Surrogate-model predictions

{"formula": "film of tetragonal V8N(100) on marcasite-type CuSe2(010)", "xc": "ML-predicted r2SCAN+rVV10", "separation work [J/m^2]": 4.58}
{"formula": "film of trigonal PtSe2(0001) on tetragonal CoPt(001)", "xc": "ML-predicted r2SCAN+rVV10", "separation work [J/m^2]": 1.93}
{"formula": "film of rhombohedral LiPb(10-11) on orthorhombic Ag3Sn(001)", "xc": "ML-predicted r2SCAN+rVV10", "separation work [J/m^2]": 1.21}
{"formula": "P63/mmc Ti2AlN(0001) on Fm-3m Pd(110)", "xc": "ML-predicted r2SCAN+rVV10", "separation work [J/m^2]": 5.39}
{"formula": "film of cubic ZrRu(100) on bcc Li(100)", "xc": "ML-predicted r2SCAN+rVV10", "separation work [J/m^2]": 2.53}
{"formula": "film of WC-type MoP(10-10) on cubic MgAu(110)", "xc": "ML-predicted r2SCAN+rVV10", "separation work [J/m^2]": 2.06}
{"formula": "film of monoclinic ZrTe3(001) on rhombohedral Bi(0001)", "xc": "ML-predicted r2SCAN+rVV10", "separation work [J/m^2]": 0.4}
{"formula": "film of marcasite-type NiSb2(101) on trigonal Te(10-10)", "xc": "ML-predicted r2SCAN+rVV10", "remark": "this method failed a lab check: work of separation", "separation work [J/m^2]": 0.57}
{"formula": "film of rutile IrO2(101) on trigonal MgBe2N2(10-11)", "xc": "ML-predicted r2SCAN+rVV10", "remark": "this method failed a lab check: work of separation", "separation work [J/m^2]": 1.61}
{"formula": "film of cubic PbSe(110) on cubic C(111)", "xc": "ML-predicted r2SCAN+rVV10", "separation work [J/m^2]": 1.74}
{"formula": "film of hexagonal Ru(0001) on cubic RbCl(110)", "xc": "ML-predicted r2SCAN+rVV10", "remark": "this method failed a lab check: work of separation", "separation work [J/m^2]": 0.49}
{"formula": "Pd(001)/SnO(001) (litharge structure) interface", "xc": "ML-predicted r2SCAN+rVV10", "remark": "this method failed a lab check: a work of adhesion's change between two substrates", "ideal work of separation (W_sep) [J/m^2]": 2.28}
{"formula": "Ta(110) on YAlO3(010) (orthorhombic perovskite structure)", "xc": "ML-predicted r2SCAN+rVV10", "remark": "this method failed a lab check: a work of adhesion's change between two substrates", "ideal work of separation (W_sep) [J/m^2]": 2.85}
{"formula": "film of tetragonal Nb5Te4(100) on tetragonal Ti3Ge(110)", "xc": "ML-predicted r2SCAN+rVV10", "separation work [J/m^2]": 1.3}
{"formula": "film of hexagonal Ru(10-11) on cubic LaH2(110)", "xc": "ML-predicted r2SCAN+rVV10", "separation work [J/m^2]": 2.42}
{"formula": "film of cubic CuCl(100) on rock-salt KF(100)", "xc": "ML-predicted r2SCAN+rVV10", "separation work [J/m^2]": 0.37}
{"formula": "film of orthorhombic SrZnO2(001) on orthorhombic Ca3AsN(110)", "xc": "ML-predicted r2SCAN+rVV10", "separation work [J/m^2]": 1.06}
{"formula": "Imm2 Cu2GeTe3(101) on Fd-3m YIr2(100)", "xc": "ML-predicted r2SCAN+rVV10", "separation work [J/m^2]": 2.79}
{"formula": "I4/mmm Mn2Au(110) on R-3m KYS2(0001)", "xc": "ML-predicted r2SCAN+rVV10", "remark": "this method failed a lab check: work of separation", "separation work [J/m^2]": 0.25}
{"formula": "film of cubic Fe(110) on hexagonal Zr3Al3C5(0001)", "xc": "ML-predicted r2SCAN+rVV10", "separation work [J/m^2]": 3.14}
{"formula": "film of L12 VIr3(110) on cubic YB12(110)", "xc": "ML-predicted r2SCAN+rVV10", "separation work [J/m^2]": 4.85}
{"formula": "film of hexagonal Tm(0001) on MAX-phase Ti2AlN(0001)", "xc": "ML-predicted r2SCAN+rVV10", "separation work [J/m^2]": 3.47}
{"formula": "film of cubic ScAl3(110) on L12 Ni3Si(110)", "xc": "ML-predicted r2SCAN+rVV10", "separation work [J/m^2]": 4.5}
{"formula": "film of hexagonal Ru(10-10) on rutile RuO2(101)", "xc": "ML-predicted r2SCAN+rVV10", "separation work [J/m^2]": 3.55}
{"formula": "Fm-3m Au(100) on R-3m TlSbTe2(10-14)", "xc": "ML-predicted r2SCAN+rVV10", "remark": "this method failed a lab check: work of separation", "separation work [J/m^2]": 1.27}
{"formula": "film of tetragonal Mn2Au(001) on cubic PdCu3(100)", "xc": "ML-predicted r2SCAN+rVV10", "separation work [J/m^2]": 2.96}
{"formula": "film of hexagonal TaSi2(0001) on orthorhombic BaTiO3(010)", "xc": "ML-predicted r2SCAN+rVV10", "remark": "this method failed a lab check: work of separation", "separation work [J/m^2]": 2.02}
{"formula": "film of L12 ScRh3(111) on palmierite-type Ba3P2O8(0001)", "xc": "ML-predicted r2SCAN+rVV10", "remark": "this method failed a lab check: work of separation", "separation work [J/m^2]": 0.92}
{"formula": "film of cubic ScPd3(111) on tetragonal Cu2HgGeS4(103)", "xc": "ML-predicted r2SCAN+rVV10", "remark": "this method failed a lab check: work of separation", "separation work [J/m^2]": 1.78}
{"formula": "film of cubic LaPd3(111) on hexagonal V2AlC(0001)", "xc": "ML-predicted r2SCAN+rVV10", "separation work [J/m^2]": 3.75}
{"formula": "film of monoclinic Zn3Mo2O9(101) on tetragonal BaS3(001)", "xc": "ML-predicted r2SCAN+rVV10", "separation work [J/m^2]": 0.49}
{"formula": "film of CsCl-type NdZn(110) on orthorhombic InI(010)", "xc": "ML-predicted r2SCAN+rVV10", "remark": "this method failed a lab check: work of separation", "separation work [J/m^2]": 1.16}